Estimates, from a fitted model

Take the ML-estimated lattice parameter a of Ti3.2Zr1.8Sn3 (P63/mcm, #193) to be 8.64 Å.